Surrogate-model predictions

## monoclinic HfO2, vacancy left by a missing O atom and the N_O substitutional defect side by side
estimated HSE06 results
fixed-charge binding energy (q = -2): -0.17 eV

## monoclinic ZrO2, one C atom in place of a host Zr atom in the first coordination shell of an interstitial Cr atom
ML-predicted HSE06 results
binding energy (positive if they attract) (C_Zr(-4) + Cr_i(0) → C_Zr–Cr_i(-4)): 2.7 eV

## SiC, Cr(i) in charge state +3, 4H
surrogate r2SCAN results
long-range migration barrier: 2.84 eV

## α-Al2O3 [R-3c], Be_Al-Y_Al pair
ML-HSE06 results
remark: shallow levels aren't counted
CBM-referenced depth of ε(0/-1): 6.69 eV

## wurtzite ZnO [P63mc], Ga_Zn substitution next to interstitial C
ML-predicted HSE06 results
binding energy (positive if they attract) (Ga_Zn(+1) + C_i(0) → Ga_Zn–C_i(+1)): 0.06 eV

## Hf0.5Zr0.5O2 in hafnia's polar orthorhombic form, with Hf and Zr in alternate (001) planes, nearest-neighbour configuration of one Si atom in place of a host Hf atom and O at an interstitial site
ML-estimated HSE06 results
remark: shallow levels aren't counted
energy of the +2/+1 transition above the valence band top: 1.07 eV